Surrogate-model predictions

TaO2(100)/Na2O(111) interface | ML-predicted r2SCAN+rVV10 (remark: this method failed a lab check: work of separation) | work of separation 0.43 J/m²
YZn(100)/TiSe(10-10) interface | ML-predicted r2SCAN+rVV10 | work of separation 2.18 J/m²
V2AlC(0001)/VTc(100) interface | ML-predicted r2SCAN+rVV10 | work of separation 5.42 J/m²
Pm-3m SmRh(111) on P-3m1 PtSe2(0001) | ML-predicted r2SCAN+rVV10 | work of separation 2.04 J/m²
P63/mcm Nb5N6(10-12) on Pm-3m TbZn(110) | ML-predicted r2SCAN+rVV10 | work of separation 2.77 J/m²
V3B2(110)/Ni3Ge(110) interface | ML-predicted r2SCAN+rVV10 | work of separation 5.48 J/m²
P6/mmm ThNi2(10-11) on Pbcn BiVO4(010) | ML-predicted r2SCAN+rVV10 (remark: this method failed a lab check: work of separation) | work of separation 2.08 J/m²
MgGeO3(110)/NaI(100) interface | ML-predicted r2SCAN+rVV10 | work of separation 0.37 J/m²